Machine-learning estimates, not calculations

With ML-HSE06, we obtain for a pair made of a F-on-S substitution and a N interstitial defect in tungstenite (WS2) in #194 (remark: shallow levels aren't counted) a (0/1-) thermodynamic transition level below the conduction band edge of 0.26 eV. Calculations on interstitial Li next to interstitial N in wurtzite GaN in P63mc with ML-predicted HSE06 (remark: shallow levels aren't counted) yield a (2+/1+) thermodynamic transition level below the conduction band edge of 2.09 eV. With estimated HSE06, we obtain for a pair made of a C-on-O substitution and a Cl-on-O substitution in bixbyite In2O3 (remark: shallow levels aren't counted) a (1+/0) thermodynamic transition level below the conduction band edge of 0.04 eV. Calculations on a pair made of a Be interstitial defect and a H interstitial defect in polar orthorhombic HfO2 in #29 with ML-estimated HSE06 (remark: shallow levels aren't counted) yield a (3+/1+) thermodynamic transition level below the conduction band edge of 2.59 eV.